Machine-learning estimates, not calculations

surrogate r2SCAN+rVV10 gives Cr2AlC(0001) on top of Ag2BaSnSe4(010) (remark: this method failed a lab check: work of separation) a work of separation of 2.2 J/m².
surrogate r2SCAN+rVV10 gives hexagonal NbN(10-11) on top of MoO3(100) (remark: this method failed a lab check: work of separation) a work of separation of 3.4 J/m².
surrogate r2SCAN+rVV10 predicts that Cu(111) on BaO(110) (rock salt structure) (remark: this method failed a lab check: a work of adhesion's change between two substrates) has a work of separation of 1.1 J/m².
surrogate r2SCAN+rVV10 predicts that Fm-3m TiN(100) on P-62m TaN(10-10) has a work of separation of 3.4 J/m².
surrogate r2SCAN+rVV10 predicts that WSi2(001) on top of ThNi2(0001) has a work of separation of 4.6 J/m².
surrogate r2SCAN+rVV10 predicts that Mo3Si(110) on top of InAs(110) (remark: this method failed a lab check: work of separation) has a work of separation of 3.1 J/m².
surrogate r2SCAN+rVV10 predicts that ScAl3(100) on top of ScPO4(110) (remark: this method failed a lab check: work of separation) has a work of separation of 0.8 J/m².
surrogate r2SCAN+rVV10 predicts that P63/mmc Ru(10-11) on R-3m RbLuSe2(0001) (remark: this method failed a lab check: work of separation) has a work of separation of 0.5 J/m².
surrogate r2SCAN+rVV10 predicts that PaIr3(111) on top of YP(100) has a work of separation of 2.4 J/m².
surrogate r2SCAN+rVV10 gives AlB2(10-11) on top of cubic TaN(100) a work of separation of 2.3 J/m².
surrogate r2SCAN+rVV10 predicts that NiS(11-20) on top of Ti3B4(001) has a work of separation of 3 J/m².
surrogate r2SCAN+rVV10 gives Pnma YAlO3(100) on Pm-3m Sr3BiN(110) a work of separation of 1.1 J/m².